1. largely disordered Al3Pb on amorphous SiO2: ML-r2SCAN (remark: a learned potential made the glass; this method failed a lab check) effective workfunction Φ_eff 3.9 eV
2. Ru3Ta–a-ZrO2 interface, with 7 interfacial O atoms per nm²: ML-r2SCAN (remark: a learned potential made the glass; this method failed a lab check) effective workfunction Φ_eff 4.8 eV
3. Ti3Cd–a-Al2O3 interface, with 4.5 interfacial O atoms per nm²: ML-r2SCAN (remark: a learned potential made the glass; this method failed a lab check) effective workfunction Φ_eff 3.8 eV
4. PdSi–a-Al2O3 interface, with 7 interfacial O atoms per nm²: ML-r2SCAN (remark: a learned potential made the glass; this method failed a lab check) effective workfunction Φ_eff 4.9 eV